Estimated by a model fitted to DFT

{"formula": "C", "sg": "Fd-3m", "case": "Nb on C's site next to Pd on C's site", "xc": "ML-DFT-HSE06", "pair binding energy for Nb_C^1+ + Pd_C^1+ → (Nb_C–Pd_C)^2+ (> 0 is attractive) [eV]": 0.82}
{"formula": "wurtzite AlN", "case": "Se_N-Y_Al complex", "xc": "estimated DFT-HSE06", "remark": "shallow levels aren't counted", "E(1+/0) - E_VBM [eV]": 5.03}
{"formula": "rhombohedral perovskite LaAlO3", "case": "B_La-Sn_Al complex", "xc": "estimated DFT-HSE06", "remark": "shallow levels aren't counted", "E(2-/3-) - E_VBM [eV]": 4.92}
{"formula": "tetragonal GeO2", "case": "Ag_Ge-Nb_Ge complex", "xc": "ML-estimated DFT-HSE06", "pair binding energy for EF = Ev + Eg/2 (> 0 is attractive) [eV]": 1.51}
{"formula": "β-Ga2O3", "sg": "C2/m", "case": "Ta on Ga's site next to a vacancy of O", "xc": "estimated DFT-HSE06", "remark": "shallow levels aren't counted", "E(2+/1+) - E_VBM [eV]": 3.05}
{"formula": "ordered ferroelectric Hf0.5Zr0.5O2", "sg": "Pc, #7", "case": "Ga_i migration, singly negative", "xc": "ML-DFT-r2SCAN", "migration barrier [eV]": 1.14}
{"formula": "bulk 2H-WS2", "sg": "P63/mmc, #194", "case": "Ga_i migration, singly positive", "xc": "surrogate DFT-r2SCAN", "migration barrier [eV]": 1.39}
{"formula": "zinc-blende CdTe", "sg": "F-43m, #216", "case": "W_i migration, singly positive", "xc": "ML-estimated DFT-r2SCAN", "migration barrier [eV]": 0.87}
{"formula": "zinc-blende ZnTe", "sg": "F-43m, #216", "case": "La_i migration, triply positive", "xc": "ML-estimated DFT-HSE06", "migration barrier [eV]": 1.3}
{"formula": "2H-MoS2", "sg": "P63/mmc, #194", "case": "Re_Mo-W_Mo complex", "xc": "ML-DFT-HSE06", "pair binding energy for p-type limit, EF = Ev (> 0 is attractive) [eV]": -0.19}
{"formula": "YOF", "sg": "R-3m", "case": "Bi migration by the interstitial mechanism, rhombohedral, charge +3", "xc": "ML-estimated DFT-HSE06", "migration barrier [eV]": 2.08}
{"formula": "SiC", "sg": "P63mc", "case": "Fe migration by the interstitial mechanism, 4H, charge +3", "xc": "estimated DFT-r2SCAN", "migration barrier [eV]": 2.92}
{"formula": "zinc-blende GaAs", "sg": "F-43m, #216", "case": "vacancy-mediated bromine diffusion on the arsenic sublattice, singly negative", "xc": "ML-DFT-r2SCAN", "migration barrier [eV]": 2.8}
{"formula": "zircon-type ZrSiO4", "sg": "I41/amd, #141", "case": "In_i migration, singly positive", "xc": "ML-estimated DFT-r2SCAN", "migration barrier [eV]": 0.19}
{"formula": "bixbyite In2O3", "case": "Fe_In-Ge_In complex", "xc": "ML-estimated DFT-HSE06", "pair binding energy for Fe_In^1+ + Ge_In^1+ → (Fe_In–Ge_In)^2+ (> 0 is attractive) [eV]": -0.21}
{"formula": "monoclinic HfO2", "case": "Ba_Hf-Sr_Hf complex", "xc": "estimated DFT-HSE06", "remark": "shallow levels aren't counted", "E_CBM - E(2-/4-) [eV]": 3.42}
{"formula": "fcc Al", "sg": "Fm-3m, #225", "case": "vacancy-mediated gallium diffusion on the aluminum sublattice", "xc": "ML-predicted DFT-r2SCAN", "migration barrier [eV]": 0.85}
{"formula": "α-quartz SiO2", "case": "C_O-Nb_Si complex", "xc": "surrogate DFT-HSE06", "pair binding energy for EF = Ev + Eg/2 (> 0 is attractive) [eV]": 1.6}
{"formula": "InGaZnO4", "sg": "P2/m, #10", "case": "Be_In-Zr_Ga complex, ordered alloy", "xc": "surrogate DFT-HSE06", "pair binding energy for neutral pair from neutral constituents (> 0 is attractive) [eV]": 2.75}
{"formula": "cubic Y2O3", "sg": "Ia-3, #206", "case": "Na_Y-H_i complex", "xc": "surrogate DFT-HSE06", "pair binding energy for Na_Y^2- + H_i^1+ → (Na_Y–H_i)^1- (> 0 is attractive) [eV]": 1.01}
{"formula": "bcc Mo", "sg": "Im-3m, #229", "case": "vacancy-mediated tellurium diffusion on the molybdenum sublattice", "xc": "surrogate DFT-r2SCAN", "migration barrier [eV]": 1.74}
{"formula": "sapphire (Al2O3)", "case": "Ga_Al-Co_i complex", "xc": "surrogate DFT-HSE06", "pair binding energy for neutral pair from neutral constituents (> 0 is attractive) [eV]": 0.57}
{"formula": "hexagonal La2O3", "sg": "P-3m1, #164", "case": "Ba_La-Na_i complex", "xc": "ML-predicted DFT-HSE06", "pair binding energy for neutral pair from neutral constituents (> 0 is attractive) [eV]": 4.75}
{"formula": "tetragonal ZrO2", "sg": "P42/nmc, #137", "case": "Pt_i migration, doubly positive", "xc": "ML-estimated DFT-r2SCAN", "migration barrier [eV]": 1.94}
{"formula": "sinoite (Si2N2O)", "case": "Cr_i-Cr_i complex", "xc": "estimated DFT-HSE06", "pair binding energy for neutral pair from neutral constituents (> 0 is attractive) [eV]": 1.36}
{"formula": "Si", "sg": "Fd-3m", "case": "Na migration by the vacancy mechanism, diamond-cubic, on Si's site, paired with a vacancy of Si, charge +1", "xc": "ML-predicted DFT-HSE06", "migration barrier [eV]": 2.16}
{"formula": "rutile SnO2", "sg": "P42/mnm, #136", "case": "Ge_Sn-V_Sn complex", "xc": "surrogate DFT-HSE06", "pair binding energy for Ge_Sn^1+ + V_Sn^0 → (Ge_Sn–V_Sn)^1+ (> 0 is attractive) [eV]": 1.17}
{"formula": "wurtzite ZnO", "sg": "P63mc, #186", "case": "Br_O-Y_Zn complex", "xc": "ML-estimated DFT-HSE06", "pair binding energy for Br_O^1+ + Y_Zn^1+ → (Br_O–Y_Zn)^2+ (> 0 is attractive) [eV]": -0.62}
{"formula": "Cu2O", "sg": "Pn-3m, #224", "case": "Al_Cu-C_O complex", "xc": "estimated DFT-HSE06", "pair binding energy for Al_Cu^2+ + C_O^1- → (Al_Cu–C_O)^1+ (> 0 is attractive) [eV]": 1.66}
{"formula": "2H-WSe2", "case": "Ge_W-Ge_W complex", "xc": "estimated DFT-HSE06", "pair binding energy for Ge_W^1- + Ge_W^0 → (Ge_W–Ge_W)^1- (> 0 is attractive) [eV]": 0.08}